Estimated by a model fitted to DFT

ordered Hf0.5Zr0.5O2 [Pc, No. 7], complex of substitutional Sc on the Zr site and substitutional W on the Hf site, an ordered alloy by ML-estimated HSE06 (remark: shallow levels aren't counted) -> E(0/−1) - E_VBM 3.67 eV
alpha-quartz SiO2 [P3221, No. 154], complex of substitutional Fe on the Si site and H in an interstitial position by ML-HSE06 (remark: shallow levels aren't counted) -> E_CBM - E(0/−2) 1.39 eV